A fitted model's guesses for known or invented materials (not first-principles results):

crystal; space group; system; functional; remark; trap level E_t − E_v (1+/0) [eV]
MgPa2Ca3P6; #12; Mg_{Ca}; ML-hybrid DFT (HSE06); further charges may be stable; 0.01
boron carbide; #166; H_{i}; ML-r²SCAN with HSE06 band edges; further charges may be stable; 2.31
AlGaP2; #160; Si_{Ga}; ML-hybrid DFT (HSE06); further charges may be stable; 2.23
Mg6ZrO8; Fm-3m; interstitial O; ML-hybrid DFT (HSE06); further charges may be stable; 1.04
Mg2Ge2AsP3; #5; Ge_{Mg}; ML-r²SCAN with HSE06 band edges; further charges may be stable; 1.26
LaPS4; #142; Zr_{La}; ML-hybrid DFT (HSE06); further charges may be stable; 2.45
TaBaF7; #205; S_{F}; ML-r²SCAN with HSE06 band edges; further charges may be stable; 3.81
NbAl3Ca3Si2O14; #150; La_{Ca}; ML-hybrid DFT (HSE06); further charges may be stable; 4.47
SnAg2GeS4; #31; F_{S}; ML-DD-RSH-CAM; further charges may be stable; 1.54
BiGeSbO6; P-31c; Sb vacancy; ML-hybrid DFT (HSE06); further charges may be stable; 0.67
γ-manganese tetraphosphide; -; O_{P}; ML-r²SCAN with HSE06 band edges; further charges may be stable; 0.67
HgCuIn3Tl2Se5S2; #146; In_{Tl}; ML-r²SCAN with HSE06 band edges; further charges may be stable; 0.71
Bi2BaO6; #162; Bi_{i}; ML-DD-RSH-CAM; further charges may be stable; 4.14
Cr2CoSeS3; #44; Co_{i}; ML-hybrid DFT (HSE06); further charges may be stable; 1.39
BiB3O6; P21/c; N on O's site; ML-DD-RSH-CAM; further charges may be stable; 1.71
AlGa3Sb4; #215; Sb_{i}; ML-r²SCAN with HSE06 band edges; further charges may be stable; 0.50
BaNbSbO6; P-31c; K on Ba's site; ML-r²SCAN with HSE06 band edges; further charges may be stable; 0.72
MoCa3O6; #148; Y_{Ca}; ML-r²SCAN with HSE06 band edges; further charges may be stable; 3.21
SrSi7N10; Pc; interstitial N; ML-r²SCAN with HSE06 band edges; further charges may be stable; 1.64
In3PTe3; #9; In_{i}; ML-r²SCAN with HSE06 band edges; further charges may be stable; 0.84
Cd4TeSe3; #215; F_{Se}; ML-hybrid DFT (HSE06); further charges may be stable; 1.40
GaZn2O2N; #36; H_{i}; ML-r²SCAN with HSE06 band edges; further charges may be stable; 2.64
B4PbO8; #12; O_{i}; ML-r²SCAN with HSE06 band edges; further charges may be stable; 1.28
InMgBO4; #62; Cu_{Mg}; ML-r²SCAN with HSE06 band edges; further charges may be stable; 1.05